Machine-learning estimates, not calculations

Formula, Theory, Remark, Ideal work of separation [J m⁻²]
Pm-3n Cr3Si(100) on F-43m ZnTe(100), estimated r²SCAN+rVV10, this method failed a lab check: work of separation, 1.98
monoclinic TaAs2(10-1)/cubic HoTl(111), estimated r²SCAN+rVV10, -, 2.3
Fm-3m PrN(100) on I-42m Zr3GeO8(001), estimated r²SCAN+rVV10, -, 1.64
t-HfO2(001)/sulvanite-type Cu3TaTe4(110), estimated r²SCAN+rVV10, -, 0.49
Fm-3m Ag(100) on P6322 Ni3N(11-21), estimated r²SCAN+rVV10, -, 2.56
orthorhombic perovskite NaMgF3(010)/orthorhombic KCuO2(010), estimated r²SCAN+rVV10, -, 0.23
orthorhombic TiSi(210)/body-centered cubic Mo(110), estimated r²SCAN+rVV10, -, 4.03
TaC(110)–In(101) interface, estimated r²SCAN+rVV10, "this method has passed no lab check, and failed one on pairs that react", 2.52